Values estimated by a neural network for materials that may not exist (not calculations).

When Mn$_{2}$Co$_{3}$Ga (R$\bar{3}$m) is calculated with ML-DFT-r2SCAN, the interband ε$_{2}$ at 5 eV is 6.92.
We ran ML-DFT-r2SCAN on CaSc$_{8}$Al$_{2}$FeGe$_{2}$Ru$_{7}$ (P2/m) and found that its interband ε$_{2}$ at 5 eV is 10.1.
When Y$_{9}$Co$_{2}$Sn$_{9}$Rh (Pmmm) is calculated with ML-DFT-r2SCAN, the interband ε$_{2}$ at 5 eV is 9.1.
We ran ML-DFT-r2SCAN on La$_{2}$ZnIn (P4/mmm) and found that its interband ε$_{2}$ at 5 eV is 6.08.
When La$_{3}$Y$_{2}$Al (P$\bar{3}$m1) is calculated with ML-DFT-r2SCAN, the interband ε$_{2}$ at 5 eV is 4.20.
When TmTiB$_{3}$ (Cmmm) is calculated with ML-DFT-r2SCAN, the interband ε$_{2}$ at 5 eV is 8.06.
When Eu4Mn (I41/amd) is calculated with ML-DFT-r2SCAN, the interband ε$_{2}$ at 5 eV is 2.65.
We ran ML-DFT-r2SCAN on Mg$_{4}$Pd$_{2}$Ag$_{3}$ (P$\bar{3}$m1) and found that its interband ε$_{2}$ at 5 eV is 3.35.
We ran ML-r2SCAN+rVV10 on Mn2Ga8Cu9Sb24As3 (R-3) and found that its interband ε$_{2}$ at 5 eV is 7.38.
We ran ML-r2SCAN+rVV10 on BaCdP (Cmcm) and found that its interband ε$_{2}$ at 5 eV is 7.07.
When MgPt$_{3}$Ga$_{3}$ (R$\bar{3}$) is calculated with ML-DFT-r2SCAN, the interband ε$_{2}$ at 5 eV is 6.92.
We ran ML-DFT-r2SCAN on Mg6AgSn5 (Cmmm) and found that its interband ε$_{2}$ at 5 eV is 2.45.
We ran ML-DFT-r2SCAN on LaPd2Ga (Pnma) and found that its interband ε$_{2}$ at 5 eV is 7.15.
We ran ML-DFT-r2SCAN on Sc$_{2}$Mo$_{2}$Si$_{2}$C (C2/m) and found that its interband ε$_{2}$ at 5 eV is 9.3.
When Zr$_{4}$Al$_{2}$Pd$_{12}$RuPt$_{8}$ (Pmmm) is calculated with ML-DFT-r2SCAN, the interband ε$_{2}$ at 5 eV is 8.22.
When Sr$_{5}$LaPd$_{6}$ (Cmmm) is calculated with ML-DFT-r2SCAN, the interband ε$_{2}$ at 5 eV is 4.13.